Values estimated by a neural network for possibly hypothetical materials.

At the ML-r²SCAN+rVV10 level, Ir(001)/TiC(110) (remark: this method failed a lab check) shows a work of separation of 5.66 J/m².